Estimates, from a fitted model

For each compound: ML-estimated dielectric constant; ML-estimated band gap [eV]; ML-estimated thermal conductivity k [W/(m K)]; ML-estimated elastic modulus [GPa]; ML-estimated enthalpy of formation from the elements [eV/atom]
Zn1.2Al1.8S4, 11, 3.67, 3.5, 120, -1.26
Ni0.8Zn0.2O (Fm-3m), 13, 3.78, 12, 220, -1.36
TaPb2Se2ClO8, 40, 3.73, 1.0, 62, -1.58
NaNbMgO4, 11, 4.51, 2.5, 150, -2.84
In2SiO4Se, 13, 2.75, 2.6, 110, -2.04
SiCO4, 3.6, 8.31, 5.3, 52, -2.29
MnAg2O3 (C2/m), 13, 1.23, 2.1, 78, -1.01
Sr3AlNb3O12, 31, 4.05, 1.2, 160, -3.22
EuCoSe2O8, 9, 2.90, 2.7, 80, -1.57
Tm3TaFe3Bi3O16, 37, 2.12, 1.6, 130, -2.41